Compound & Functional & Electron barrier [eV] \\
\hline
Cd(0001) bonded to ZnTiO$_3$(10−14) & ML-r2SCAN+rVV10 with HSE06 band edges & 0.87 \\